* Si–B–P–O–N glass (24.2 at.% Si, 9.9 at.% B, 2.6 at.% P, 50.7 at.% O and 12.7 at.% N): ML-r²SCAN+rVV10 (remark: a learned potential made the glass) density 2.3 g cm⁻³
* SnGeSe glass (atomic ratio Sn:Ge:Se = 49:13:38): ML-r²SCAN+rVV10 (remark: a learned potential made the glass) density 5.5 g cm⁻³
* amorphous Zn43Si32W20In5 oxide: ML-r²SCAN+rVV10 (remark: a learned potential made the glass) density 4.8 g cm⁻³
* AlNi glass (atomic ratio Al:Ni = 51:49): ML-r2SCAN (remark: a learned potential made the glass) density 5.8 g cm⁻³